Surrogate-model predictions for known or invented materials (not simulated directly):

Crystal  Theory  Electron barrier height [eV]
Cu(001) on a BaF2(110) (fluorite type) substrate  ML-r2SCAN+rVV10 with HSE06 band edges  3.7
RuAl(110) on a CuAlO2(01−12) (delafossite type) substrate  ML-r2SCAN+rVV10 with HSE06 band edges  1.9